A fitted model's guesses for known or invented materials:

With ML-r2SCAN+rVV10, we obtain for silicon aluminum boron yttrium oxide glass (Si0.38Al0.31B0.27Y0.04O1.69) (remark: a learned potential made the glass) a mass density (ρ) of 2.45 g/cc.
With ML-r2SCAN+rVV10, we obtain for amorphous Zr47Y29Ni24 oxide (remark: a learned potential made the glass) a mass density (ρ) of 5.47 g/cc.
Calculations on aluminum lanthanum silicon oxide glass (Al0.47La0.41Si0.12O1.56) with ML-r2SCAN+rVV10 (remark: a learned potential made the glass) yield a mass density (ρ) of 4.59 g/cc.
With ML-r2SCAN+rVV10, we obtain for lanthanum titanium niobium oxide glass (La0.68Ti0.25Nb0.07O1.695) (remark: a learned potential made the glass) a mass density (ρ) of 5.72 g/cc.
With ML-r2SCAN+rVV10, we obtain for GaSe9 glass (remark: a learned potential made the glass) a mass density (ρ) of 4.31 g/cc.
With ML-DFT-r2SCAN, we obtain for B-Zr-P glass (32 at.% Zr and 8 at.% P, balance B) (remark: a learned potential made the glass) a mass density (ρ) of 5.61 g/cc.
With ML-r2SCAN+rVV10, we obtain for amorphous Zn72B24Al4 oxynitride with 65% N (remark: a learned potential made the glass) a mass density (ρ) of 4.62 g/cc.
With ML-r2SCAN+rVV10, we obtain for silicon indium boron oxide glass (Si0.48In0.31B0.21O1.74) (remark: a learned potential made the glass) a mass density (ρ) of 3.60 g/cc.
Calculations on AlBON glass (22.2 at.% Al, 21.4 at.% B, 38.3 at.% O and 18 at.% N) with ML-r2SCAN+rVV10 (remark: a learned potential made the glass) yield a mass density (ρ) of 2.64 g/cc.
Calculations on Si-Ge-Hf-O glass (cation ratio Si:Ge:Hf = 71:24:5) with ML-r2SCAN+rVV10 (remark: a learned potential made the glass) yield a mass density (ρ) of 2.84 g/cc.
With ML-r2SCAN+rVV10, we obtain for IGZO glass (In:Ga:Zn = 71:19:10) (remark: a learned potential made the glass) a mass density (ρ) of 6.52 g/cc.
With ML-DFT-r2SCAN, we obtain for glassy Fe-La-C (16 at.% La and 7 at.% C, balance Fe) (remark: a learned potential made the glass) a mass density (ρ) of 7.03 g/cc.
Calculations on gallium sodium potassium oxide glass (Ga0.42Na0.42K0.16O0.92) with ML-r2SCAN+rVV10 (remark: a learned potential made the glass) yield a mass density (ρ) of 3.74 g/cc.
With ML-r2SCAN+rVV10, we obtain for hafnium silicon niobium oxide glass (Hf0.65Si0.24Nb0.11O2.055) (remark: a learned potential made the glass) a mass density (ρ) of 7.03 g/cc.
With ML-r2SCAN+rVV10, we obtain for Se-Te-Ge-Sb glass (24 at.% Te, 17 at.% Ge and 10 at.% Sb, balance Se) (remark: a learned potential made the glass) a mass density (ρ) of 4.82 g/cc.
Calculations on Se-Sb-Ge glass (17 at.% Sb and 7 at.% Ge, balance Se) with ML-r2SCAN+rVV10 (remark: a learned potential made the glass) yield a mass density (ρ) of 4.68 g/cc.
With ML-r2SCAN+rVV10, we obtain for zinc aluminum indium tin oxide glass (Zn0.62Al0.22In0.12Sn0.04O1.21) (remark: a learned potential made the glass) a mass density (ρ) of 5.23 g/cc.
Calculations on zirconium germanium lead oxide glass (Zr0.71Ge0.2Pb0.09O1.91) with ML-r2SCAN+rVV10 (remark: a learned potential made the glass) yield a mass density (ρ) of 5.52 g/cc.
With ML-r2SCAN+rVV10, we obtain for amorphous Ta67Ca24Mo9 oxide (remark: a learned potential made the glass) a mass density (ρ) of 6.64 g/cc.
Calculations on Sn-Si-O glass (cation ratio Sn:Si = 53:47) with ML-r2SCAN+rVV10 (remark: a learned potential made the glass) yield a mass density (ρ) of 4.37 g/cc.
Calculations on amorphous Ti66Sn34 oxide with ML-r2SCAN+rVV10 (remark: a learned potential made the glass) yield a mass density (ρ) of 4.90 g/cc.
Calculations on Ge0.64La0.21Si0.15O1.286N0.406 glass with ML-r2SCAN+rVV10 (remark: a learned potential made the glass) yield a mass density (ρ) of 4.77 g/cc.
Calculations on Te-Se-Ge glass (13 at.% Se and 7 at.% Ge, balance Te) with ML-r2SCAN+rVV10 (remark: a learned potential made the glass) yield a mass density (ρ) of 5.49 g/cc.
With ML-r2SCAN+rVV10, we obtain for amorphous Sb12Ge88 (remark: a learned potential made the glass) a mass density (ρ) of 5.48 g/cc.
Calculations on amorphous Zr59Bi20Lu14Ti7 oxide with ML-r2SCAN+rVV10 (remark: a learned potential made the glass) yield a mass density (ρ) of 6.64 g/cc.
With ML-r2SCAN+rVV10, we obtain for Se-Sb-Ge glass (37 at.% Sb and 23 at.% Ge, balance Se) (remark: a learned potential made the glass) a mass density (ρ) of 5.28 g/cc.
With ML-DFT-r2SCAN, we obtain for glassy Ga-Si (32 at.% Si, balance Ga) (remark: a learned potential made the glass) a mass density (ρ) of 5.03 g/cc.
Calculations on tantalum gallium magnesium oxide glass (Ta0.66Ga0.17Mg0.17O2.075) with ML-r2SCAN+rVV10 (remark: a learned potential made the glass) yield a mass density (ρ) of 6.90 g/cc.
With ML-DFT-r2SCAN, we obtain for glassy Co-Fe-B-Ni (17 at.% Fe, 14 at.% B and 9 at.% Ni, balance Co) (remark: a learned potential made the glass) a mass density (ρ) of 8.32 g/cc.
With ML-r2SCAN+rVV10, we obtain for Se-Ge-S-Sn glass (27 at.% Ge, 5 at.% S and 5 at.% Sn, balance Se) (remark: a learned potential made the glass) a mass density (ρ) of 4.18 g/cc.
Calculations on glassy Ta-B-Ti (32 at.% B and 25 at.% Ti, balance Ta) with ML-DFT-r2SCAN (remark: a learned potential made the glass) yield a mass density (ρ) of 11.00 g/cc.
With ML-r2SCAN+rVV10, we obtain for amorphous Te63Zn34S3 oxide (remark: a learned potential made the glass) a mass density (ρ) of 5.43 g/cc.